Task: estimate the ML-r2SCAN+rVV10 result for a film of C15 LuIr₂(111) on cubic Mg₃NF₃(100) (remark: this method failed a lab check).
Answer: interface separation energy 1.70 J/m^2

Q: What does ML-r2SCAN+rVV10 give for a film of tetragonal Pt₃Ge(211) on fcc Al(111) (remark: this method failed a lab check)?
A: The interface separation energy is 3.90 J/m^2.

Q: What does ML-r2SCAN+rVV10 give for a film of fcc Pt(100) on rock-salt NiO(100) (remark: this method failed a lab check)?
A: The interface separation energy is 1.78 J/m^2.

Q: What does ML-r2SCAN+rVV10 give for a film of hexagonal TaS₂(0001) on δ-NbN(100) (remark: this method failed a lab check)?
A: The interface separation energy is 1.75 J/m^2.

Q: What does ML-r2SCAN+rVV10 give for a film of rhombohedral RbSmS₂(0001) on hexagonal Na₃P(0001) (remark: this method failed a lab check)?
A: The interface separation energy is 0.61 J/m^2.

Q: What does ML-r2SCAN+rVV10 give for P4/mmm Sr2Nb5O9(001) on Pnma GeS(001) (remark: this method failed a lab check)?
A: The interface separation energy is 0.87 J/m^2.

Task: estimate the ML-r2SCAN+rVV10 result for a film of hexagonal Mg(0001) on tetragonal AlInP₂(001) [zincblende (100)] (remark: this method failed a lab check).
Answer: interface separation energy 1.10 J/m^2

Q: What does ML-r2SCAN+rVV10 give for a film of tetragonal SnO₂(100) on spinel Mg₂GeO₄(110) (remark: this method failed a lab check)?
A: The interface separation energy is 2.30 J/m^2.

Q: What does ML-r2SCAN+rVV10 give for Pm-3m CuAu3(111) on I4/mcm Ta5Si3(101) (remark: this method failed a lab check)?
A: The interface separation energy is 3.38 J/m^2.

Q: What does ML-r2SCAN+rVV10 give for Pbcn Mo2C(010) on Pna21 MgSiN2(100), fit 2 (remark: this method failed a lab check)?
A: The interface separation energy is 3.50 J/m^2.

Task: estimate the ML-r2SCAN+rVV10 result for Pca21 ZrO2(100) on Pnma YScO3(110) (remark: this method failed a lab check).
Answer: interface separation energy 2.48 J/m^2

Task: estimate the ML-r2SCAN+rVV10 result for Pm-3m AuZn(110) on F-43m ZnS(110) (remark: this method failed a lab check).
Answer: interface separation energy 0.84 J/m^2